Properties predicted by machine learning for possibly hypothetical materials:

With ML-r²SCAN, we obtain for orthorhombic Pd8Sn3Sc15Ca (Pmm2) a largest principal value of ωp of 2.67 eV.
With ML-r²SCAN, we obtain for Sm3Al3AsPt6Rh3 (P21/m) a largest principal value of ωp of 3.59 eV.
Calculations on orthorhombic S2Zn3Sn (Fmmm) with ML-r²SCAN yield a largest principal value of ωp of 2.97 eV.
Calculations on monoclinic Ir2SiO7 (P2) with ML-r2SCAN+rVV10 yield a largest principal value of ωp of 1.53 eV.